Machine-learning estimates for real and hypothetical materials (not first-principles results).

According to ML-r2SCAN+rVV10 with HSE06 band edges, the orthorhombic PtGe(101)/orthorhombic LiB3O5(100) interface (remark: this method failed a lab check) has an electron barrier of 3.6 eV.
At the ML-DFT (r2SCAN) level, monoclinic Sc4Ga2O9(20-1) in P21/c shows an ionization energy of 6.4 eV.